crystal & space group & case & method & remark & result \\
\hline
Ni3Nb on amorphous HfO2 & - & - & ML-r²SCAN & a learned potential made the glass & unrelaxed W$_{ad}$ 2.35 J m⁻² \\
orthorhombic manganese zinc tin sulfide Mn$_{2}$ZnSnS$_{4}$ & Pmn2$_{1}$ & vacant Zn site, in the growth that favours it most & ML-r2SCAN with HSE06 band edges & further charges may be stable & defect formation energy E^f for a mid-gap Fermi level 0.59 eV \\
rhombohedral CaIrBr$_{4}$Cl$_{2}$ & R-3 & - & ML-HSE & - & predicted E$_{gap}$ 0.62 eV \\
monolayer BiOCl supported on Mg(0001) & - & - & ML-r2SCAN+rVV10 with HSE06 band edges & this method failed a lab check & Schottky barrier Φ$_{n}$ -0.46 eV \\
trigonal SrHf(BO$_{3}$)$_{2}$ & P-31c & - & ML-r2SCAN+rVV10 & - & electron effective mass 1.42 m_e \\
interface between CuPd(110) and V-ended SrVO$_{3}$(001) (cubic perovskite structure) & - & - & ML-r2SCAN+rVV10 & this method failed a lab check & ideal work of separation 1.46 J m⁻² \\
zinc blende beryllium telluride & - & Li substituting for Be & ML-DD-RSH-CAM & further charges may be stable & acceptor level (0/-) above E$_{v}$ 0.13 eV \\
interface between Rh(001) and Al-ended Ti$_{3}$AlC$_{2}$(0001) (312 MAX structure) & - & - & ML-r2SCAN+rVV10 & this method failed a lab check & ideal work of separation 5.33 J m⁻² \\
tetragonal BaAu$_{2}$ZnGa intermetallic & I-4m2 & (112) surface & ML-r²SCAN & - & E$_{surf}$ 0.68 J m⁻² \\
a-Hf$_{0.62}$Lu$_{0.2}$Ta$_{0.18}$O$_{1.99}$ & - & - & ML-r2SCAN+rVV10 & a learned potential made the glass & formation energy -3.62 eV/atom \\
La2Ti7N10 & R-3m & - & ML-r²SCAN & - & bulk modulus 219 GPa \\
FeCuAl2O4 & P-6m2 & (11-20) surface & ML-r2SCAN+rVV10 & - & E$_{surf}$ 1.72 J m⁻² \\
monoclinic Na$_{2}$Ag$_{6}$GePb$_{3}$O$_{12}$ & P2$_{1}$ & - & ML-r2SCAN+rVV10 & - & static k value 12.3 \\
amorphous Ge13Te47Si30Se10 & - & - & ML-r²SCAN & a learned potential made the glass & static relative permittivity 12.0 \\
tetragonal Fe$_{12}$Pt$_{9}$Ge$_{2}$C$_{6}$ & P4mm & - & ML-GGA-PBEsol & - & shear modulus G 91 GPa \\
cubic scandium zirconium carbide Sc$_{6}$Zr$_{21}$C$_{26}$ & Fm-3m & - & ML-GGA-PBEsol & - & ρ(300 K) 23.2 micro-ohm cm \\